Estimated by a model fitted to DFT

crystal & method & work of separation [J/m²] \\
\hline
F-43m ScPdSb(100) on Fm-3m PbTe(100) & ML-r2SCAN+rVV10 & 1.4 \\
bismuth ferrite (11$\bar{2}$0)/perovskite calcium stannate (100) interface & ML-r2SCAN+rVV10 & 3.1 \\
scandium monogermanide (010)/Zr$_3$Ge(100) interface & ML-r2SCAN+rVV10 & 2.6 \\
strontium(10$\bar{1}$0)/holmium(0001) interface & ML-r2SCAN+rVV10 & 1.4 \\